At the ML-r2SCAN meta-GGA level, PbCuOsO5 [C2/c] shows a plasma frequency of 1.15 eV.
According to ML-r2SCAN meta-GGA, Ga$_2$CuMg [P2$_1$] has a plasma frequency of 5.33 eV.
At the ML-r2SCAN meta-GGA level, La2Sc2C [P-3m1] shows a plasma frequency of 2.67 eV.
According to ML-r2SCAN meta-GGA, Cu$_4$Ga$_6$MgPrLa$_5$ [R-3m] has a plasma frequency of 2.51 eV.
At the ML-r2SCAN meta-GGA level, AuSn$_5$Co$_2$TiZr$_4$ [R-3m] shows a plasma frequency of 1.94 eV.
According to ML-r²SCAN+rVV10, Zr8As3PTe3 [R-3m] has a plasma frequency of 2.50 eV.
At the ML-r2SCAN meta-GGA level, V$_4$Ti$_2$PC$_5$ [Pm] shows a plasma frequency of 3.17 eV.
At the ML-r2SCAN meta-GGA level, GaYHf [P6$_3$/mmc] shows a plasma frequency of 3.10 eV.
According to ML-r2SCAN meta-GGA, Ni$_2$Fe$_5$Zn$_9$TiCa$_3$ [Cmcm] has a plasma frequency of 2.66 eV.
At the ML-r2SCAN meta-GGA level, ZrHfGe$_4$ [Im-3m] shows a plasma frequency of 5.89 eV.
At the ML-r2SCAN meta-GGA level, CuPd$_4$Sr$_2$Ge$_3$ [P-4m2] shows a plasma frequency of 4.63 eV.
According to ML-r²SCAN, from the Fermi surface, Ti$_8$Mg$_6$La$_3$Ca$_3$LiTe$_6$ [P4/nmm] has a mean plasma frequency of 2.07 eV.
According to ML-r2SCAN meta-GGA, YPd15Bi4 [P4/mmm] has a plasma frequency of 2.94 eV.
At the ML-r2SCAN meta-GGA level, Mg$_2$AgZr$_4$ [Cmcm] shows a plasma frequency of 2.64 eV.
At the ML-r2SCAN meta-GGA level, Pt$_{18}$Zn$_2$LaCa$_3$ [P2] shows a plasma frequency of 3.53 eV.
At the ML-r2SCAN meta-GGA level, SnIn$_2$Pt$_3$Ca$_3$ [C222] shows a plasma frequency of 4.03 eV.
According to ML-r2SCAN meta-GGA, NpLuS$_2$ [R-3m] has a plasma frequency of 3.17 eV.
According to ML-r2SCAN meta-GGA, ZnIrCoTa [F-43m] has a plasma frequency of 3.23 eV.
At the ML-r²SCAN, from the Fermi surface level, Ni$_4$LaB [P6/mmm] shows a mean plasma frequency of 3.30 eV.
According to ML-r2SCAN meta-GGA, Cr6FeRu5 [I4mm] has a plasma frequency of 2.98 eV.
According to ML-r2SCAN meta-GGA, ScY$_3$Sb$_3$P [Cmmm] has a plasma frequency of 1.84 eV.
According to ML-r2SCAN meta-GGA, Ga$_2$CuSc$_2$ [C2/m] has a plasma frequency of 3.01 eV.
At the ML-r²SCAN+rVV10 level, Mn$_2$Se$_3$S [Pm] shows a plasma frequency of 2.15 eV.
According to ML-r²SCAN+rVV10, CuLaSrTe [R3m] has a plasma frequency of 1.92 eV.